{"formula": "Pt(100)/1L SnSe contact", "xc": "ML-r2SCAN+rVV10", "unrelaxed work of adhesion [J/m2]": 2.7}